Surrogate-model predictions for known or invented materials.

Calculations on monoclinic RbFeMnF₆ (C2, #5) with ML-r²SCAN+U shifted to the HSE06 gap yield an onset of direct absorption at 10 per μm of 3.90 eV.

Calculations on tetragonal FrBaNpS₄ (I4mm, #107) with ML-r²SCAN+rVV10 shifted to the HSE06 gap yield an onset of direct absorption at 10 per μm of 1.85 eV.

With ML-r²SCAN+rVV10 shifted to the HSE06 gap, we obtain for monoclinic Cd₁₅Bi₂Te₁₃Se₈ (C2/c, #15) an onset of direct absorption at 10 per μm of 2.18 eV.

Calculations on InGa3S6 (Pc) with ML-r²SCAN+rVV10 shifted to the HSE06 gap yield an onset of direct absorption at 10 per μm of 4.06 eV.

Calculations on Na2MnSn3O8 (R3m) with ML-r²SCAN+U shifted to the HSE06 gap yield an onset of direct absorption at 10 per μm of 5.35 eV.

With ML-r²SCAN+rVV10 shifted to the HSE06 gap, we obtain for MgBAlSe4 (P4/nbm) an onset of direct absorption at 10 per μm of 4.18 eV.

Calculations on BiMg2MnO6 (R3) with ML-r²SCAN+U shifted to the HSE06 gap yield an onset of direct absorption at 10 per μm of 1.65 eV.

With ML-r²SCAN shifted to the HSE06 gap, we obtain for tetragonal Ba₂AuInO₄ (P4/mmm, #123) an onset of direct absorption at 10 per μm of 4.16 eV.

With ML-r²SCAN+U shifted to the HSE06 gap, we obtain for monoclinic Na₂ZnCoF₆ (P2₁/c, #14) an onset of direct absorption at 10 per μm of 7.68 eV.

Calculations on triclinic Sr₃CaTlS₃Cl₇ (P1̄, #2) with ML-r²SCAN+rVV10 shifted to the HSE06 gap yield an onset of direct absorption at 10 per μm of 4.52 eV.

Calculations on orthorhombic K₂PuO₃ (Cmc2₁, #36) with ML-r²SCAN shifted to the HSE06 gap yield an onset of direct absorption at 10 per μm of 3.89 eV.

Calculations on LiSb3F10 (P63) with ML-r²SCAN shifted to the HSE06 gap yield an onset of direct absorption at 10 per μm of 6.52 eV.